Predictions of a model fitted to DFT for possibly hypothetical materials (not first-principles results).

At the ML-r2SCAN+U shifted to the HSE06 gap level, monoclinic Ag₆Ni₃S₄O₂F₁₂ (space group #8) shows a n at 589 nm of 2.19. According to ML-r2SCAN shifted to the HSE06 gap, triclinic Ti₃LiNa₂H₃F₁₈ (space group #1) has a n at 589 nm of 1.48. According to ML-r2SCAN+rVV10 shifted to the HSE06 gap, monoclinic Sc₂H₄Li₂N₂O₆S (space group #14) has a n at 589 nm of 1.78. At the ML-r2SCAN+U shifted to the HSE06 gap level, rhombohedral WCr₂LiO₆ (space group #146) shows a n at 589 nm of 2.57. According to ML-r2SCAN shifted to the HSE06 gap, FrRbKAs (space group F-43m) has a n at 589 nm of 3.12. According to ML-r2SCAN+rVV10 shifted to the HSE06 gap, monoclinic La₁₀H₁₂CuN₂O₈Se₂ (space group #14) has a n at 589 nm of 2.28. According to ML-r2SCAN+rVV10 shifted to the HSE06 gap, monoclinic BiNa₈Sb₃ (space group #4) has a n at 589 nm of 3.62. At the ML-r2SCAN+U shifted to the HSE06 gap level, orthorhombic Te₃AuH₆ (space group #36) shows a n at 589 nm of 2.52. At the ML-r2SCAN shifted to the HSE06 gap level, NaLa3Se6 (space group Cmc21) shows a n at 589 nm of 3.16. At the ML-r2SCAN shifted to the HSE06 gap level, Cs2GaF5 (space group Fdd2) shows a n at 589 nm of 1.47. At the ML-r2SCAN+rVV10 shifted to the HSE06 gap level, monoclinic C₇H₆N₂S₈ (space group #15) shows a n at 589 nm of 2.26. According to ML-r2SCAN+rVV10 shifted to the HSE06 gap, orthorhombic cadmium diarsenide (space group #41) has a n at 589 nm of 4.11.